Approximate values from a learned model (not calculations):

formula	symmetry	functional	electron Fröhlich coupling constant
ZnPaF7	Imma	ML-r²SCAN	21
BaNiBiSbO6	R3, #146	ML-r²SCAN	2.5
ZnHfN2	P3m1, #156	ML-r²SCAN	1.6
Ca12Ga14O33	I-4, #82	ML-r²SCAN	2.4
KH2AsSe4	Fdd2, #43	ML-r²SCAN	2.0
LaZr2F11	Ibam, #72	ML-r²SCAN	11
Y2ZrO5	Cmcm	ML-r²SCAN	2.1
NaInRh4O8	F-43m, #216	ML-r²SCAN	0.5
CsBa3RaAuO6	Cmcm, #63	ML-r²SCAN	5
HgAl10O16	R3m	ML-r²SCAN	1.9
Mn4Se3S	P63mc	ML-r2SCAN+rVV10 and r2SCAN	1.6
PuCuO2	P2_1/m, #11	ML-r2SCAN+rVV10 and r2SCAN	2.0
Ga7Te10	R32, #155	ML-r²SCAN	0.8
Ba2MgZn7Ga14O31	P-1, #2	ML-r²SCAN	1.6
SrZnH4	Cmc2_1, #36	ML-r²SCAN	2.3
lanthanum scandate	Pnma, #62	ML-r²SCAN	3.3
Cs2K2SrSCl10	Fm-3m	ML-r2SCAN+rVV10 and r2SCAN	6
Fr2Li14Pb3O14	Immm, #71	ML-r²SCAN	2.3
Na2LiYCl6	Fm-3m, #225	ML-r2SCAN+rVV10 and r2SCAN	9
Ba2MgSnO5	P2_1, #4	ML-r²SCAN	2.4
barium molybdate	I4_1/amd, #141	ML-r²SCAN	4
Li2BiO2(OH)	Pnma, #62	ML-r²SCAN	3.1
BaMgBe2(YO3)2F2	P-3, #147	ML-r²SCAN	5
BaPd3WO3F8	P2_1/c, #14	ML-r²SCAN	6